Machine-learning estimates, not calculations

Formula & Method & Remark & Work of separation W_sep [J m⁻²] \\
\hline
CuFeO2(01-12) covered by Cs(100) & ML-estimated r²SCAN+rVV10 & this method failed a lab check: work of separation & 0.76 \\
Pbcn V2C(110) on F-43m BeSe(110) & ML-estimated r²SCAN+rVV10 & this method failed a lab check: work of separation & 2.33 \\
Cmme Pb2OClF(010) on Fd-3m Ge(110) & ML-estimated r²SCAN+rVV10 & - & 0.63 \\
ZnPdF6(0001) covered by RuGa2(010) & ML-estimated r²SCAN+rVV10 & - & 3.47 \\
CsCuO(110) covered by YbSi2(10-11) & ML-estimated r²SCAN+rVV10 & this method failed a lab check: work of separation & 0.37 \\
Pm-3m TiRe(100) on Pmmn Cu3Sn(001) & ML-estimated r²SCAN+rVV10 & - & 3.43 \\
Pd(111) in contact with IrO2(100) & ML-estimated r²SCAN+rVV10 & this method has passed no lab check, and failed one on pairs that react & 2.36 \\
trigonal La2O3(0001) covered by VTc(110) & ML-estimated r²SCAN+rVV10 & this method failed a lab check: work of separation & 1.69 \\
Pm-3m BaSnO3(100) on P-4m2 InGaAs2(001) [zincblende (100)] & ML-estimated r²SCAN+rVV10 & - & 1.47 \\
Pm-3m NiAl(111) on Pnma PdSi(101) & ML-estimated r²SCAN+rVV10 & - & 3.24 \\
YB6(111) covered by V2AlC(0001) & ML-estimated r²SCAN+rVV10 & - & 4.38 \\
Ba(110) on AlN(11−20) (wurtzite structure) & ML-estimated r²SCAN+rVV10 & this method failed its lab check & 1.19 \\
hexagonal C(0001) covered by Fe2B(001) & ML-estimated r²SCAN+rVV10 & - & 1.01 \\
Ba2ZnSb2(011) covered by InVO4(010) & ML-estimated r²SCAN+rVV10 & - & 1.43 \\
Pnma Ir3Si4(100) on Pm-3m SrMg(100) & ML-estimated r²SCAN+rVV10 & - & 2.51 \\
Na2Te(111) covered by AlAsO4(0001) & ML-estimated r²SCAN+rVV10 & - & 1.09 \\
NbB2(0001) covered by AuSn4(010) & ML-estimated r²SCAN+rVV10 & - & 3.37 \\
NaMgF3(010) covered by CoSn(10-10) & ML-estimated r²SCAN+rVV10 & this method failed a lab check: work of separation & 0.76 \\
Al(100) covered by Pt(111) & ML-estimated r²SCAN+rVV10 & - & 4.94 \\
SrSb2O6(10-12) covered by PrN(100) & ML-estimated r²SCAN+rVV10 & - & 1.62 \\
ScTe(10-13) covered by Co2MnSn(111) & ML-estimated r²SCAN+rVV10 & - & 2.99 \\
PbTe(100) covered by BP(100) & ML-estimated r²SCAN+rVV10 & - & 1.55 \\
Ni(111) on KBr(001) (rock salt structure) & ML-estimated r²SCAN+rVV10 & this method failed a lab check: a work of adhesion's change between two substrates & 0.47 \\
Pd(111) in contact with TaSi2(0001) & ML-estimated r²SCAN+rVV10 & this method has passed no lab check, and failed one on pairs that react & 4.5 \\